# A fitted model's guesses for possibly hypothetical materials (not first-principles results)

We ran ML-r2SCAN+rVV10 on V₆O (space group P3m1, no. 156) and found that its shear modulus of elasticity is 83 GPa.

We ran ML-r2SCAN+rVV10 on Be2CdHgTeSe3 (space group I-4) and found that its shear modulus of elasticity is 26.5 GPa.

We ran ML-r2SCAN+rVV10 on ZnGd₂Si₃ (space group Imm2, no. 44) and found that its shear modulus of elasticity is 64 GPa.

When Ir₂Ge₂Te (space group R-3m, no. 166) is calculated with ML-r2SCAN+rVV10, the shear modulus of elasticity is 38.4 GPa.

When Mn5ZnN4 (space group P4/m) is calculated with ML-r²SCAN, the shear modulus of elasticity is 69 GPa.

When Co₅Nb₃Ag₂ (space group P-3m1, no. 164) is calculated with ML-r²SCAN, the shear modulus of elasticity is 56 GPa.

When La3Pt4Zr2Si2 (space group Immm) is calculated with ML-r²SCAN, the shear modulus of elasticity is 31.0 GPa.

When AlPdFeTa (space group P4/nmm, no. 129) is calculated with ML-r²SCAN, the shear modulus of elasticity is 73 GPa.

When Ti12Mn12N5 (space group F-43m) is calculated with ML-r²SCAN, the shear modulus of elasticity is 114 GPa.

When Bi₄TlK₅Se₂S₈ (space group R-3m, no. 166) is calculated with ML-r2SCAN+rVV10, the shear modulus of elasticity is 23.6 GPa.

When TlTa₃C (space group P6₃mc, no. 186) is calculated with ML-r²SCAN, the shear modulus of elasticity is 83 GPa.

We ran ML-r²SCAN on Zr₂Ba₁₅Ge₃O₂₂ (space group P2₁/c, no. 14) and found that its shear modulus of elasticity is 35.3 GPa.

When Ag₇Ga₄Zn₄Mg (space group P2/m, no. 10) is calculated with ML-r²SCAN, the shear modulus of elasticity is 21.4 GPa.

When Ba3Dy2VO9 (space group P-3m1) is calculated with ML-r²SCAN, the shear modulus of elasticity is 70 GPa.

When InMnAg₂S₄ (space group I-4, no. 82) is calculated with ML-r²SCAN, the shear modulus of elasticity is 11.2 GPa.

We ran ML-r2SCAN+U on Mo₁₅CrY₁₆S₄₈ (space group P-1, no. 2) and found that its shear modulus of elasticity is 43.9 GPa.

We ran ML-r2SCAN+D4 on SnSbTe (space group P-62m, no. 189) and found that its shear modulus of elasticity is 15.2 GPa.

When C₆H₁₀N₄O (space group P-1, no. 2) is calculated with ML-r2SCAN+rVV10, the shear modulus of elasticity is 6.8 GPa.

We ran ML-r²SCAN on Ti₂Si₂S₇ (space group C2/m, no. 12) and found that its shear modulus of elasticity is 18.9 GPa.

When Ba2Ni2Zn (space group Immm) is calculated with ML-PBEsol, the shear modulus of elasticity is 13.4 GPa.

We ran ML-r2SCAN+rVV10 on BiSnMgLa₂As₆ (space group F222, no. 22) and found that its shear modulus of elasticity is 30.2 GPa.

When CuAg3Au4 (space group I4/mmm) is calculated with ML-r²SCAN, the shear modulus of elasticity is 27.7 GPa.

We ran ML-r²SCAN on CdAg₂SiTeS₃ (space group Cm, no. 8) and found that its shear modulus of elasticity is 15.7 GPa.

We ran ML-r²SCAN on GaZn₃Sc₂ (space group Pmm2, no. 25) and found that its shear modulus of elasticity is 65 GPa.